* Ba5Al4O10F2 (C2/c): ML-DFT-r2SCAN ε∞ 3.0
* SnTe(100) with a WP2(111) overlayer: ML-r2SCAN+rVV10 (remark: this method failed a lab check) interface separation energy 1.1 J/m^2
* KBaRhF6 (F-43m, No. 216), substitutional Na on the K site: ML-r2SCAN with HSE06 band edges (remark: further charges may be stable) (0/-) defect level above the top of the valence band 4.3 eV
* Cs3BaZrSbTe3 (P21/c): ML-r2SCAN+rVV10 κL (avg., isotopically pure, 300 K, r2SCAN-BTE) 0.27 W/m·K
* Sr0.38Si0.37Y0.25O0.81N0.46 glass: ML-DFT-r2SCAN (remark: a learned potential made the glass) energy of formation per atom -2.6 eV atom⁻¹
* AsTeO4Br (P21), (101) surface: an ML model of the study of adsorption in HSE06 (starting from r2SCAN's structures) E_ads of CO (HSE06) -0.2 eV
* PaAlBi2At2 (P-3m1, No. 164): ML-r2SCAN+rVV10 bulk elastic modulus 21 GPa
* Cd3Mn3(PO4)4 (P1): ML-r2SCAN+U and HSE06 ε∞ 3.1
* La4AgCr (C2/m, No. 12): ML-DFT-r2SCAN bulk elastic modulus 32 GPa
* Pm-3m TbMg(111) on Pmna PdP2O6(210): ML-r2SCAN+rVV10 (remark: this method failed a lab check) interface separation energy 4.1 J/m^2
* Bi4TeSe5 (P21/c): ML-DFT-HSE06 estimated band gap 1.0 eV
* ZnSSe (Se fraction 0.6875)/In0.125Al0.25Ga0.625As heterostructure, (110) orientation, at the in-plane lattice constant of Zn0.6875Cd0.3125Se: ML-HSE06 with spin–orbit coupling (remark: this method failed a lab check) conduction band offset Ec(In0.125Al0.25Ga0.625As) − Ec(ZnS0.3125Se0.6875) 0.1 eV
* solid solution of germanium in nickel at a temperature of 850 K: ML-DFT-r2SCAN GB segregation free energy -0.4 eV
* LiSi2P3 (Cmc21, No. 36), interstitial Li, in the growth that favours it most: ML-r2SCAN+rVV10 with HSE06 band edges (remark: further charges may be stable) defect formation energy at mid-gap 0.4 eV
* C16H17NO2 (P1), at 300 K: ML-DFT-r2SCAN lattice thermal conductivity without isotope scattering 1.5 W/m·K
* TiSi2As2S2 (P63/mmc, No. 194), (0001)-oriented surface: ML-DFT-r2SCAN vacuum work function 5.4 eV